{"compound": "Mg5Ag6Sn", "space_group": "Cmmm", "method": "ML-r²SCAN", "interband ε2 at 1.5 eV": 25.1}
{"compound": "ordered Sr0.5Ca1.5La2Pt2Rh", "space_group": "No. 12", "method": "ML-r²SCAN", "interband ε2 at 1.5 eV": 18.8}
{"compound": "Y2NbPt4Sn3", "space_group": "No. 8", "method": "ML-r²SCAN", "interband ε2 at 1.5 eV": 20.3}
{"compound": "GdTaC2", "space_group": "No. 166", "method": "ML-r²SCAN", "interband ε2 at 1.5 eV": 17.3}
{"compound": "CrCo2Cu", "space_group": "No. 123", "method": "ML-r²SCAN", "interband ε2 at 1.5 eV": 44.0}
{"compound": "GaAs2Te4", "space_group": "No. 166", "method": "ML-r²SCAN+rVV10", "interband ε2 at 1.5 eV": 51.3}
{"compound": "Sc9Bi5O5", "space_group": "No. 85", "method": "ML-r²SCAN+U", "interband ε2 at 1.5 eV": 7.2}
{"compound": "Ti4NbRu3", "space_group": "No. 47", "method": "ML-r²SCAN", "interband ε2 at 1.5 eV": 28.5}
{"compound": "ZrSi3NiSn4W7", "space_group": "No. 63", "method": "ML-r²SCAN", "interband ε2 at 1.5 eV": 27.3}
{"compound": "Y3Mg2RuNb2Zn", "space_group": "No. 38", "method": "ML-r²SCAN", "interband ε2 at 1.5 eV": 30.3}
{"compound": "AsS", "space_group": "No. 164", "method": "ML-r²SCAN+rVV10", "interband ε2 at 1.5 eV": 8.5}
{"compound": "NdPt2In", "space_group": "No. 194", "method": "ML-r²SCAN", "interband ε2 at 1.5 eV": 15.6}
{"compound": "Zr7VCo2Ge2", "space_group": "No. 1", "method": "ML-r²SCAN", "interband ε2 at 1.5 eV": 29.8}
{"compound": "Ti2MgSn", "space_group": "P4/mmm", "method": "ML-r²SCAN", "interband ε2 at 1.5 eV": 22.7}
{"compound": "B3LuO", "space_group": "No. 15", "method": "ML-r²SCAN", "interband ε2 at 1.5 eV": 11.9}
{"compound": "Sc18TiMn2Ni2Pt", "space_group": "Aea2", "method": "ML-r²SCAN", "interband ε2 at 1.5 eV": 24.4}